Gd2Li3O12Rb3Sc4 (space group P-1) by ML-hybrid DFT (HSE06) → density 4.94 g/cc
Y4NiOSe6 (space group P63mc) by ML-r2SCAN and HSE06 → ionic dielectric constant ε_ion 12.1